compound	symmetry	system	functional	remark	result
Pt with Fe in solid solution (700 K)	-	-	ML-r2SCAN	-	grain boundary segregation free energy 0.09 eV
LaAl2TlS5	P6_3/mmc, No. 194	at 300 kelvin	ML-r2SCAN	-	κ_L (isotopically pure) 1.13 W/mK
NaF	P4/nmm, No. 129	-	ML-r2SCAN+rVV10	-	elastic shear modulus 29.8 GPa
SrGa4O7	C2/c, No. 15	Sr_i diffusion, ion charge: 2, path: the easiest	ML-r2SCAN on a learned potential's paths	-	activation barrier for hopping 0.61 eV
Na2H2P2O7	Fddd, No. 70	lithium incorporated on the phosphorus sublattice (LiP)	ML-r2SCAN with HSE06 band edges	further charges may be stable	(0/−) CTL above the VBM 2.65 eV
Cs2NaVBr6	P-4m2, No. 115	-	ML-r2SCAN+U+rVV10	-	predicted electronic band gap 1.36 eV
BaY3(BS3)4	R32, No. 155	-	ML-r2SCAN	without LO-TO splitting	top zone-centre optical mode 839 1/cm
monolayer ZrS2 in contact with Ni(110)	-	-	ML-r2SCAN+rVV10	-	rigid work of separation 2.09 J/m²
Mn2VF6	C2/m	-	ML-r2SCAN+U+rVV10	-	electron effective mass m* 0.57 m_e
Y2MnC4	P-1, No. 2	-	ML-r2SCAN	-	elastic shear modulus 62 GPa
WNi3	P4/mmm	-	ML-r2SCAN	-	free-carrier plasma frequency 5.42 eV
Ga5Te6	P-3	-	ML-HSE06	-	predicted electronic band gap 1.23 eV